Neural-network predictions (not first-principles results):

According to ML-r²SCAN+rVV10, a bilayer of CuTe2I (remark: this method failed a lab check) has a W_sep of 0.301 J/m2.
At the ML-r²SCAN+rVV10 level, the (02-21) rhombohedral CuGa surface (R-3m) shows a surface energy σ of 1.22 J/m2.
At the ML-HSE06+SOC level, the junction between GaAs0.1875P0.8125 and In0.5Al0.5P on GaAs(001) (remark: this method failed a lab check) shows a conduction band offset (In0.5Al0.5P relative to GaAs0.1875P0.8125) of 0.02 eV.
According to ML-r²SCAN+rVV10, the tetragonal Sn (110)/rhombohedral Bi2GeTe4 (0001) interface (remark: this method failed a lab check) has an ideal work of separation of 0.40 J/m2.